Learned estimates of DFT results for real and hypothetical materials (not first-principles results)

With ML-r²SCAN+rVV10, we obtain for P-421c Pd4S(110) on Pmn21 Cu3PSe4(110) (remark: this method failed a lab check) a work of separation W_sep of 1.89 J/m².
With ML-r²SCAN, we obtain for CoCu₅As (space group #164) a plasma frequency ωp of 4.10 eV.
Calculations on RbNiF3 (space group R-3m) with ML-r²SCAN+U yield a conduction-band effective mass of 16.3 mₑ.
With ML-r²SCAN, we obtain for Ca₃Gd₄O₉ (space group #146) (at 300 K) an isotopically pure κph of 2.14 W m-1 K-1.
Calculations on an O-site vacancy (V_O) in ordered Zr₀.₇₅Hf₀.₂₅O₂ (space group #121) (in the growth that favours it most) with ML-r²SCAN with HSE06 band edges (remark: further charges may be stable) yield a defect formation energy at mid-gap of -1.69 eV.
With ML-r²SCAN, we obtain for Sr2CBi (space group I-42d) a static dielectric constant κ of 17.5.
Calculations on P₃H₁₀C₁₄OF (space group #187) with ML-r²SCAN+rVV10 yield an effective hole mass of 4.3 mₑ.
Calculations on Na5Cr2F12 (space group C2/m) with ML-r²SCAN+U (remark: without LO-TO splitting) yield a highest optical phonon frequency at Γ of 615 cm⁻¹.
Calculations on Cs₆AsPSe₈ (space group #4) with ML-DD-r²SCANH with spin-orbit coupling yield an estimated electronic band gap of 3.28 eV.
Calculations on Cs₂KMg₃In₃S₉(1 0 1̄) surface (space group #2) with ML-r²SCAN yield a valence band maximum below the vacuum level of 4.95 eV.
Calculations on Ce₂Br₅ (space group #11) with ML-r²SCAN+rVV10 yield an effective hole mass of 16.3 mₑ.
With ML-r²SCAN, we obtain for Ca₃AuGe₃ (space group #59) a plasma frequency ωp of 2.65 eV.
Calculations on Ca₄BiAsO (space group #107) with ML-r²SCAN0 yield an estimated electronic band gap of 2.70 eV.
Calculations on Hf-doped Ag at 450 K with ML-r²SCAN yield a free energy of grain boundary segregation of -0.12 eV.
Calculations on VBr₃H (space group #12) with ML-r²SCAN+rVV10 yield an effective hole mass of 6.7 mₑ.
Calculations on CsRbAg2PdS3 (space group P21/m) with ML-r²SCAN yield an elastic shear modulus of 10.8 GPa.